Estimates, from a fitted model

Table. ML-estimated band gap [electron volts].
Ta2InSeS5: 0.75
BaSrMg0.7Zn0.3P2: 1.61
K2HgS2: 2.85
Lu0.3Tb0.7PO4: 8.03
V0.75Te0.25O2: 1.42
Cs0.05Tl1.95PdCl4: 1.62
Cs4Ho2Zn3Te4S4: 2.43
RbMgI3 [P63/mmc]: 4.57